Surrogate-model predictions (not first-principles results):

triclinic Ni10(PO4)6Te in P1, 300 K by ML-r2SCAN → percent of heat-carrying phonon scattering due to four-phonon processes 8
ZnSc2Se4 spinel, 300 K by ML-r2SCAN → percent of heat-carrying phonon scattering due to four-phonon processes 8
BaAc7I7O13 in C2/c, at 300 K by ML-r2SCAN → percent of heat-carrying phonon scattering due to four-phonon processes 12
tetragonal rubidium strontium bismuth oxide RbSr4Bi3O in I4/mcm, 300 K by ML-r²SCAN+rVV10 → percent of heat-carrying phonon scattering due to four-phonon processes 9
AgInTeSe in Cc, at 300 K by ML-r²SCAN+rVV10 → percent of heat-carrying phonon scattering due to four-phonon processes 35
orthorhombic Sc2CrSbO6 in F222, 300 K by ML-r²SCAN+U → percent of heat-carrying phonon scattering due to four-phonon processes 4.3
orthorhombic zinc cadmium fluoride ZnCdF4 in Cmmm, 300 K by ML-r²SCAN+U → percent of heat-carrying phonon scattering due to four-phonon processes 16
tetragonal lanthanum europium telluride La2EuTe4 in I-42d, 300 K by ML-r2SCAN → percent of heat-carrying phonon scattering due to four-phonon processes 7
hexagonal Na3Tl3Sb2O8 in P63, 300 K by ML-r2SCAN → percent of heat-carrying phonon scattering due to four-phonon processes 21
tetragonal Ag2CdSiS4 in I-42m, 300 K by ML-r2SCAN → percent of heat-carrying phonon scattering due to four-phonon processes 35
orthorhombic barium aluminum oxide Ba2Al2O5 in Pbca, 300 K by ML-r2SCAN → percent of heat-carrying phonon scattering due to four-phonon processes 9
trigonal silver zinc scandium fluoride AgZnScF6 in P-31c, 300 K by ML-r2SCAN → percent of heat-carrying phonon scattering due to four-phonon processes 19